ML-DFT-r2SCAN predicts that TbAgS2 in P-3 has an effective mass of holes of 0.95 m_e.